Estimated by a model fitted to DFT

ML-estimated r2SCAN+rVV10 gives cubic Nb3Pt(110)/cubic LiCl(100) (remark: this method failed a lab check: work of separation) a work of separation of 0.75 J/m². ML-estimated r2SCAN+rVV10 gives orthorhombic PrScO3(100)/tetragonal Mg2NF(101) a work of separation of 1.35 J/m².